HfIn9Al2 (space group P4/mmm, #123); ML-r2SCAN meta-GGA; mean interband ε″ (800–2500 nm) 91.3
La5CrCu4Ir5 (space group P4/mmm, #123); ML-r2SCAN meta-GGA; mean interband ε″ (800–2500 nm) 36.0